# Values estimated by a neural network

When Hf3Si4LiSe (P4/mmm) is calculated with ML-r2SCAN, the bulk modulus is 114 GPa.

We ran ML-r2SCAN on Ba3RhSn3 (P21/c) and found that its predicted band gap is 0.0 eV.

We ran an ML model of a learned potential on glassy Te0.64Sb0.17S0.11Ge0.08 and found that its density is 5.5 g/cm³.

We ran ML-HSE06 on the (001) surface of ScFeO3 (Pnma) (from the bulk band edges) and found that its ionization energy is 6.6 eV.

We ran ML-r2SCAN on a neutral Yb vacancy in Tl2YbP4O12 (I-4) (Yb-rich) and found that its formation energy is 3.3 eV.

When ScPd on top of AlGaN2 (000-1) is calculated with ML-r2SCAN with HSE06 band edges (remark: this method failed a lab check), the electron barrier is 1.5 eV.

We ran ML-HSE06 + spin-orbit coupling on the interface of ZnxCd1−xSe (x = 0.1875) with InAs0.375P0.375Sb0.25, strained to InAs (001) (remark: this method failed a lab check) and found that its hole barrier from the first layer into the second is -0.9 eV.

We ran ML-r2SCAN on LuB3O6 (Cc) and found that its predicted band gap is 5.9 eV.